In2Te2S (021) [Imm2], from the bulk band edges / ML-HSE06 hybrid DFT / ionization energy 6.41 eV
Al4MgS7 (100) [F-43m], from the bulk band edges / ML-HSE06 hybrid DFT / ionization energy 6.93 eV
SrF2 [Fm-3m], (111) surface, from the bulk band edges / ML-HSE06 hybrid DFT / ionization energy 9.36 eV
AlYO4 (010) [Cmmm], from the bulk band edges / ML-HSE06 hybrid DFT / ionization energy 7.13 eV
TmScO3 (010) [Pna21], from the bulk band edges / ML-r2SCAN meta-GGA (remark: 4f levels left out) / ionization energy 6.30 eV
Ca3SiO5 (tricalcium silicate) [P4/ncc], (101) face, from the bulk band edges / ML-r2SCAN meta-GGA / ionization energy 5.54 eV
SrMnF4 [I41/a], (112) surface, from the bulk band edges / ML-HSE06 hybrid DFT / ionization energy 7.40 eV
ZnSnO3 [R-3c], (10-14) surface, from the bulk band edges / ML-HSE06 hybrid DFT / ionization energy 8.60 eV
MgBa2B6O12 (10-11) [R-3], from the bulk band edges / ML-HSE06 hybrid DFT / ionization energy 7.92 eV
GeTl2O4F2 (110) [Pnma], from the bulk band edges / ML-r²SCAN+U / ionization energy 7.96 eV
CdAs2O6 [P-31m], (11-21) surface, from the bulk band edges / ML-r2SCAN meta-GGA / ionization energy 8.32 eV
ScLiTe2 (11-20) [R-3m], from the bulk band edges / ML-HSE06 hybrid DFT / ionization energy 5.12 eV
C5H6BrNO4S (11-1) [P21/c], from the bulk band edges / ML-r2SCAN meta-GGA / ionization energy 6.66 eV
NaAlH3BP2O10 [C2/c], (11-2) surface, from the bulk band edges / ML-HSE06 hybrid DFT / ionization energy 8.84 eV
K2S (potassium sulphide) [Cmcm], (110) face, from the bulk band edges / ML-HSE06 hybrid DFT / ionization energy 3.82 eV
MnLi2GeSe4 (120) [Pmn21], from the bulk band edges / ML-HSE06 hybrid DFT / ionization energy 6.26 eV
Ti2PdAgF11 (100) [C2/m], from the bulk band edges / ML-HSE06 hybrid DFT / ionization energy 8.09 eV
Cs2Ge4O9 [P63/m], (10-10) surface, from the bulk band edges / ML-HSE06 hybrid DFT / ionization energy 7.42 eV
HgTlPF6 (10-1) [Cm], from the bulk band edges / ML-HSE06 hybrid DFT / ionization energy 7.06 eV
Rb3AsS3O (100) [Pc], from the bulk band edges / ML-HSE06 hybrid DFT / ionization energy 5.05 eV
RuTlF6 (0001) [R-3m], from the bulk band edges / ML-r2SCAN meta-GGA / ionization energy 7.74 eV
HAsTeO5 (001) [P21/c], from the bulk band edges / ML-HSE06 hybrid DFT / ionization energy 8.24 eV
Ti2PtHg8O14 (10-1) [C2], from the bulk band edges / ML-HSE06 hybrid DFT / ionization energy 6.77 eV
NbSbF10 (101) [P-1], from the bulk band edges / ML-r²SCAN+rVV10 / ionization energy 10.85 eV